These calculated values have been blurred a little, so none is exact.

In approximate r2SCAN with HSE06 band edges, the electron barrier associated with an AuPb₂/4H-SiC(0001) Schottky junction (remark: this method failed its lab check) is about 1.26 eV.
Approximate r2SCAN+rVV10 with HSE06 band edges puts the electron barrier for Fd-3m ZrW2(111) on P-3m1 Mg3Sb2(0001) (remark: this method failed a lab check: a barrier's change between two metals on one substrate) at about -0.07 eV.
With the approximate r2SCAN with HSE06 band edges functional, the electron barrier for a PdZn/6H-SiC(0001) Schottky junction (remark: this method failed its lab check) works out to about 1.5 eV.
Based on approximate r2SCAN+rVV10 with HSE06 band edges, the electron barrier for the lanthanum oxide (0001)–titanium(0001) interface is estimated at about 0.84 eV.
The approximate r2SCAN with HSE06 band edges value of the electron barrier for a nickel monosilicide/cadmium selenide (10-10) Schottky junction (remark: this method failed a lab check: a barrier's change between two contacts on one III–V crystal; this method failed a lab check: a barrier's change between two nitrides or other such compounds on Si or Ge) is about -0.01 eV.
Next is a CuAu(110)/rubidium hexachloroplumbate (111) Schottky contact (remark: this method failed a lab check: a barrier's change between two metals on one substrate), where approximate r2SCAN+rVV10 with HSE06 band edges puts the electron barrier at about -0.33 eV.
Approximate r2SCAN with HSE06 band edges electron barrier for a Hf₅Si₃/silicon(100) Schottky junction, with H segregated at the interface (remark: this method failed its lab check): -0.01 eV.
The approximate r2SCAN with hybrid band edges value of the electron barrier for the strontium titanate/AlGaAs₂ interface (remark: a learned potential made the glass; this method failed its lab check) is 1.3 eV.
The approximate r2SCAN with HSE06 band edges number for the electron barrier of a RhGa/SiGe(110) Schottky junction (remark: this method failed its lab check) is about 0.7 eV.
As for a LaCu₂/germanium(110) Schottky junction (remark: this method failed its lab check), the electron barrier with approximate r2SCAN with HSE06 band edges comes out at 0.84 eV.
Question: For a palladium diarsenide (111)/zinc silicate (21-31) Schottky contact (remark: this method failed a lab check: a barrier's change between two metals on one substrate), what is the electron barrier in approximate r2SCAN+rVV10 with HSE06 band edges? Answer: 1.48 eV.
Based on approximate r2SCAN with HSE06 band edges, the electron barrier for a Ru₂Si/silicon(111) Schottky junction, with Hf segregated at the interface (remark: this method failed its lab check) is estimated at about 0.50 eV.
The approximate r2SCAN+rVV10 with HSE06 band edges result for the electron barrier of Re(0001) on GaPO4(01−12) (berlinite structure) is about 2.7 eV.
If approximate r2SCAN+rVV10 with HSE06 band edges is used for Td-MoTe₂/monolayer bismuth selenide (remark: this method failed a lab check: a barrier's change between two contacts, against spectra), the resulting electron barrier is about -0.08 eV.
Method: approximate r2SCAN+rVV10 with HSE06 band edges; property: electron barrier; structure: I-4 Ti3Ge(101) on P63/mmc K3P(10-10) (remark: this method failed a lab check: a barrier's change between two metals on one substrate); value: about -0.3 eV.
With exchange and correlation described by approximate r2SCAN+rVV10 with HSE06 band edges, the electron barrier for a ZrMo₂(100)/lanthanum disilicate (011) Schottky contact (remark: this method failed a lab check: a barrier's change between two metals on one substrate) is about 2.3 eV.
The electron barrier that approximate r2SCAN+rVV10 with HSE06 band edges assigns to Fm-3m DyH2(111) on C2/c YNbO4(22-1) (remark: this method failed a lab check: a barrier's change between two metals on one substrate; 4f levels left out) is 0.48 eV.
Next is an ErZn₁₂/Cd₂SeTe(110) Schottky junction (remark: this method failed its lab check; 4f levels left out), where approximate r2SCAN with HSE06 band edges puts the electron barrier at -0.1 eV.
